Machine-learning estimates, not calculations

Q: What does ML-r²SCAN+rVV10 give for Fm-3m Au(110)/R32 Ni<sub>3</sub>Se<sub>2</sub>(01-12)?
A: The W<sub>sep</sub> is 1.21 J m⁻².

Q: What does ML-r²SCAN+rVV10 give for I4/mmm TiAl3(001) on I-42d ZnGeAs2(110) (remark: this method failed a lab check: work of separation)?
A: The W<sub>sep</sub> is 2.16 J m⁻².

Task: estimate the ML-r²SCAN+rVV10 result for P6/mmm ScB<sub>2</sub>(10-11)/Fm-3m PbTe(111) (remark: this method failed a lab check: work of separation).
Answer: W<sub>sep</sub> 1.42 J m⁻²

Q: What does ML-r²SCAN+rVV10 give for Pnma Ni<sub>2</sub>Ge(001)/R-3 ZnSnF<sub>6</sub>(01-12) (remark: this method failed a lab check: work of separation)?
A: The W<sub>sep</sub> is 0.72 J m⁻².

Task: estimate the ML-r²SCAN+rVV10 result for P2<sub>1</sub>3 RuGe(100)/P6<sub>3</sub>mc CdS(11-20).
Answer: W<sub>sep</sub> 1.31 J m⁻²

Q: What does ML-r²SCAN+rVV10 give for R-3c CaCO<sub>3</sub>(0001)/P6<sub>3</sub>/mmc Al<sub>5</sub>C<sub>3</sub>N(0001)?
A: The W<sub>sep</sub> is 0.72 J m⁻².

Task: estimate the ML-r²SCAN+rVV10 result for the In(101)–MgF<sub>2</sub>(100) interface (remark: this method failed a lab check: a work of adhesion's change between two substrates).
Answer: W<sub>sep</sub> 0.26 J m⁻²

Task: estimate the ML-r²SCAN+rVV10 result for I4/mcm Mo<sub>5</sub>Si<sub>3</sub>(110)/F-43m InAs(110) (remark: this method failed a lab check: work of separation).
Answer: W<sub>sep</sub> 2.23 J m⁻²

Task: estimate the ML-r²SCAN+rVV10 result for Fm-3m Rh(111)/P4/nmm LaSF(001) (remark: this method failed a lab check: work of separation).
Answer: W<sub>sep</sub> 2.06 J m⁻²

Task: estimate the ML-r²SCAN+rVV10 result for P63/mmc Hf(0001) on P63/mcm Hf5Ge3(10-10).
Answer: W<sub>sep</sub> 3.88 J m⁻²

Q: What does ML-r²SCAN+rVV10 give for I4/mcm Ta<sub>2</sub>Ni(110)/R-3m PdCoO<sub>2</sub>(01-12)?
A: The W<sub>sep</sub> is 4.16 J m⁻².

Q: What does ML-r²SCAN+rVV10 give for Pbam Ru5Si3(100) on P63/mmc Co(10-10)?
A: The W<sub>sep</sub> is 4.49 J m⁻².

Q: What does ML-r²SCAN+rVV10 give for P4/nmm PrOI(001)/F-43m BP(110)?
A: The W<sub>sep</sub> is 0.21 J m⁻².

Q: What does ML-r²SCAN+rVV10 give for Cmcm HfSi<sub>2</sub>(001)/I4/mcm W<sub>2</sub>B(101)?
A: The W<sub>sep</sub> is 4.27 J m⁻².

Q: What does ML-r²SCAN+rVV10 give for I4/mmm Gd<sub>2</sub>BiO<sub>2</sub>(001)/Fm-3m Au(111)?
A: The W<sub>sep</sub> is 2.72 J m⁻².

Q: What does ML-r²SCAN+rVV10 give for Fd-3m YIr2(110) on Fm-3m ZrB12(100)?
A: The W<sub>sep</sub> is 4.28 J m⁻².